Re(0001) covered by LaB6(111) by ML-r2SCAN+rVV10 (remark: this method failed a lab check) → W_sep 3.2 J/m2
ZrTe3(001) covered by SrTiN2(001), coincidence cell 2 by ML-r2SCAN+rVV10 (remark: this method failed a lab check) → W_sep 0.6 J/m2
Mg(10-10) covered by PdHg(111) by ML-r2SCAN+rVV10 (remark: this method failed a lab check) → W_sep 2.4 J/m2
MgB4(100) covered by ZrB12(111) by ML-r2SCAN+rVV10 (remark: this method failed a lab check) → W_sep 2.6 J/m2
Ta2N(11-2-1) covered by RuP2(101) by ML-r2SCAN+rVV10 (remark: this method failed a lab check) → W_sep 4.2 J/m2
R-3m Sr2NBr(10-14) on Fd-3m Si(100) by ML-r2SCAN+rVV10 (remark: this method failed a lab check) → W_sep 1.4 J/m2
P-4m2 Si3Ge(110) [diamond structure (100)] on R-3c Al2O3(0001) by ML-r2SCAN+rVV10 (remark: this method failed a lab check) → W_sep 1.3 J/m2
LaOCl(001) covered by SrTe(100) by ML-r2SCAN+rVV10 (remark: this method failed a lab check) → W_sep 0.4 J/m2